ML-r2SCAN with HSE06's shift predicts that melt-quenched amorphous tungsten-tellurium-selenium (30 at.% W, 15 at.% Te and 55 at.% Se) (remark: a learned potential made the glass; this method failed a lab check) has an estimated E_g (Tauc) of 1.64 eV.